According to ML-DFT-r2SCAN, Li7Ag32AuF40 (space group P4) has a predicted energy gap of 0.18 eV.
At the ML-DD-RSH-CAM level, a Ti-on-Al substitution (Ti_Al) in AgAl3As2Se2 (space group P-4m2) (remark: further charges may be stable) shows a charge-state transition level (0/-) referenced to the VBM of 1.57 eV.
At the ML-DFT-r2SCAN level, V10Sn3GeSb4 (space group Cmce) shows a predicted energy gap of 0.00 eV.
At the ML-DFT-r2SCAN level, a neutral missing Be atom (V_Be) in Zn3BeSe4 (space group I-42m) (Be-rich) shows a formation energy of 3.90 eV.
According to ML-DFT-r2SCAN, the (010) face of Cs2PtTe2 (space group C2/m) has a surface energy σ of 0.29 J m-2.
At the ML-r2SCAN+rVV10 level, the (10-11) face of calcium disilicide (space group R-3m) shows a WF of 3.83 eV.
At the ML-r2SCAN+rVV10 with HSE06 band edges level, the tetragonal CoPt(001)/tetragonal TaBO4(110) contact (remark: this method failed a lab check) shows a ΦBn of 1.17 eV.
According to ML-r2SCAN+rVV10, orthorhombic SiSe2(010) deposited on tetragonal KrF2(101) (remark: this method failed a lab check) has a work of separation per unit area of 0.20 J m-2.
At the ML-DFT-r2SCAN level, the (0001) face of Mn6Ni7Pt12 (space group P321) shows a WF of 5.02 eV.
According to ML-DFT-r2SCAN, amorphous Si13Sb9Se67S11 (remark: a learned potential made the glass) has a dielectric constant κ (static) of 9.2.
According to ML-HSE06+SOC, the GaAs/HgZnSe (50% Hg) heterojunction (substrate: In0.125Ga0.875As(001)) (remark: this method failed a lab check) has a valence band offset (first layer relative to the second layer) of 0.37 eV.
At the ML-r2SCAN+rVV10 with HSE06 band edges level, hexagonal MgTe(11-20)/cubic GeTe(100) shows a valence band offset (film relative to the substrate) of -1.45 eV.
According to ML-DFT-r2SCAN, Sr7I2F12 (space group P63) has an incompressibility of 51.2 GPa.
At the ML-DFT-r2SCAN level, Rb2MoAs2O9 (space group P-1) shows a CBM effective mass of 6.4 m₀.
At the ML-DFT-HSE06 level, a Nd-on-Ba substitution (Nd_Ba) in Ba4Ta6O19 (space group I23) (remark: further charges may be stable; 4f levels left out) shows a charge-state transition level (+/0) referenced to the VBM of 3.67 eV.
At the ML-DFT-r2SCAN level, Mn2GeC (space group P63/mmc) shows a formation energy from the elements of -0.03 eV/atom.
At the ML-DFT-r2SCAN level, Sr6PdPt3Pb2O18 (space group P-1) shows an incompressibility of 137 GPa.
According to ML-DFT-r2SCAN, the (310) face of Te5Ge3 (space group I4/mcm) has a WF of 4.82 eV.
According to ML-r2SCAN with HSE06 band edges, PtSn2 on ZnO(10-10) (remark: this method failed a lab check) has a ΦBn of 0.01 eV.
According to an ML model of a dielectric-dependent hybrid+SOC, the BaTiO3/KTa0.5Nb0.5O3 heterojunction (substrate: K0.5Ag0.5TaO3(001)) (remark: this method failed a lab check) has a conduction band offset (second layer relative to the first layer) of -0.18 eV.
According to ML-HSE06, on the structure from r2SCAN, BaMg2Nb2CrO10 (space group P-31m) has an optical dielectric constant ε∞ calculated with HSE06 of 3.96.
According to ML-r2SCAN+rVV10 with HSE06 band edges, the tetragonal NbP(103)/hexagonal SrAgP(10-12) contact (remark: this method failed a lab check) has a ΦBn of 0.78 eV.
According to ML-r2SCAN+rVV10, La5Y3Te8 (space group R-3m) has an intraband plasma frequency of 4.79 eV.
At the ML-r2SCAN+rVV10 level, Pt3Sn(111) on HfO2(111) (baddeleyite structure) (remark: this method failed a lab check) shows an interface separation energy of 1.00 J m-2.